Rough figures, taken from calculations and perturbed at random

ZB InP, nearest-neighbor pair of tin on the indium site and an oxygen atom occupying a phosphorus site; approximate HSE06; complex binding energy for total charge +2: -0.71 eV
Hf0.5Zr0.5O2 in hafnia's polar orthorhombic form, with Hf and Zr in alternate (001) planes, Ga at a site normally held by Hf and the O monovacancy on neighbouring sites; approximate HSE06; reaction energy gain for Ga_Hf(-1) + v_O(0) → Ga_Hf–v_O(-1): 0.91 eV
α-quartz SiO2, interstitial Li atom paired with a single Ge atom replacing Si at nearest-neighbour distance; approximate HSE06 (remark: the host may rearrange around Li_i(-1)); binding energy associated with Ge_Si(0) + Li_i(-1) → Ge_Si–Li_i(-1): 2.67 eV
diamond cubic Si, complex of an Au_Si substitution and an In atom occupying a Si site; approximate HSE06; complex binding energy for total charge -2: -0.01 eV
monoclinic HfO2, Ta on Hf's site next to interstitial N; approximate HSE06 (remark: Ta_Hf–N_i can rearrange into a lower defect; N_i can rearrange into a lower defect); energy gain upon Ta_Hf(+1) + N_i(+2) → Ta_Hf–N_i(+3): -0.59 eV
wurtzite GaN, complex of substitutional In on the Ga sublattice and In substituting for Ga; approximate HSE06; neutral complex dissociation energy: 0.03 eV